Estimated by a model fitted to DFT

Calculations on P63/mmc PtSn(10-10) on I-42m Cu2ZnGeSe4(101) with ML-predicted r²SCAN+rVV10 (remark: this method failed a lab check: work of separation) yield a separation work of 1.16 J/m^2.
Calculations on Zr(0001) on Y-ended YB2(0001) (aluminium diboride structure) with ML-predicted r²SCAN+rVV10 (remark: this method has passed no lab check, and failed one on pairs that react) yield an ideal work of separation (W_sep) of 2.51 J/m^2.
Calculations on an orthorhombic Y3Ge4(001)/monoclinic LuNbO4(010) stack with ML-predicted r²SCAN+rVV10 (remark: this method failed a lab check: work of separation) yield a separation work of 1.27 J/m^2.
Calculations on a hexagonal Hf2S(0001)/orthorhombic BaZnF4(010) stack with ML-predicted r²SCAN+rVV10 (remark: this method failed a lab check: work of separation) yield a separation work of 0.97 J/m^2.
Calculations on antifluorite-type Li2O(111) covered by Pd(001) with ML-predicted r²SCAN+rVV10 (remark: this method failed a lab check: a work of adhesion's change between two substrates) yield an ideal work of separation (W_sep) of 0.99 J/m^2.
Calculations on Pm-3m LaSn3(100) on Fm-3m La(100) with ML-predicted r²SCAN+rVV10 yield a separation work of 2.33 J/m^2.
Calculations on a hexagonal Ti(10-11)/cubic SrPd2(100) stack with ML-predicted r²SCAN+rVV10 yield a separation work of 3.37 J/m^2.
Calculations on Fd-3m C(100) on Fm-3m ZrO2(110) with ML-predicted r²SCAN+rVV10 yield a separation work of 1.73 J/m^2.
Calculations on a tetragonal BaNb4O6(100)/tetragonal WSi2(101) stack with ML-predicted r²SCAN+rVV10 yield a separation work of 2.58 J/m^2.
Calculations on a cubic Cu3Au(111)/hexagonal Re(10-10) stack with ML-predicted r²SCAN+rVV10 yield a separation work of 4.17 J/m^2.
With ML-predicted r²SCAN+rVV10, we obtain for a TiSi2(001) (Cmcm)/β′-TaRu(110) stack a separation work of 4.5 J/m^2.
With ML-predicted r²SCAN+rVV10, we obtain for scheelite-type PbWO4(001) covered by Re(0001) (remark: this method failed a lab check: a work of adhesion's change between two substrates) an ideal work of separation (W_sep) of 1.03 J/m^2.
With ML-predicted r²SCAN+rVV10, we obtain for P6/mmm NbAu2(10-11) on I-4 Zr3Te(110) a separation work of 3.75 J/m^2.
With ML-predicted r²SCAN+rVV10, we obtain for a rhombohedral BaTiF6(01-12)/tetragonal TeO2(100) stack a separation work of 0.47 J/m^2.
With ML-predicted r²SCAN+rVV10, we obtain for an orthorhombic Y3Ge5(011)/fcc Pt(100) stack a separation work of 4.17 J/m^2.
With ML-predicted r²SCAN+rVV10, we obtain for a cubic La(110)/rhombohedral RbTmO2(0001) stack (remark: this method failed a lab check: work of separation) a separation work of 0.27 J/m^2.
Calculations on rock salt-type BaO(110) covered by Sb(0001) with ML-predicted r²SCAN+rVV10 (remark: this method failed a lab check: a work of adhesion's change between two substrates) yield an ideal work of separation (W_sep) of 0.7 J/m^2.
With ML-predicted r²SCAN+rVV10, we obtain for a rhombohedral Pt2Te3(0001)/cubic ScPt(110) stack a separation work of 1.3 J/m^2.
With ML-predicted r²SCAN+rVV10, we obtain for a hexagonal TaB2(0001)/hcp Lu(10-11) stack a separation work of 4.91 J/m^2.
With ML-predicted r²SCAN+rVV10, we obtain for a tetragonal AlInP2(001) [zincblende (100)]/cubic SrTiO3(100) stack a separation work of 1.22 J/m^2.
With ML-predicted r²SCAN+rVV10, we obtain for a L12 ThRh3(111)/fcc Pt(111) stack a separation work of 4.03 J/m^2.
With ML-predicted r²SCAN+rVV10, we obtain for Fm-3m BaF2(111) on Fm-3m Li2O(111) a separation work of 0.33 J/m^2.
With ML-predicted r²SCAN+rVV10, we obtain for P4mm BaTiO3(210) on Fd-3m Ge(110) a separation work of 0.92 J/m^2.
With ML-predicted r²SCAN+rVV10, we obtain for P63/mmc Lu(10-11) on Pm-3n V3Ge(100) a separation work of 3.39 J/m^2.